Estimated by a model fitted to DFT

- monoclinic HfO2, O interstitial beside Ba replacing a Hf atom: ML-predicted HSE06 neutral complex dissociation energy 1.6 eV